Machine-learning estimates, not calculations

RbGeI₃(100) (Pm-3m)/ZnIn₂Se₄(100) (I-4) junction by ML-estimated r2SCAN+rVV10 => interface separation energy 0.56 J m⁻²
CoAsS(010) (Pca2₁)/Rb₂HgO₂(101) (I4/mmm) junction by ML-estimated r2SCAN+rVV10 => interface separation energy 0.25 J m⁻²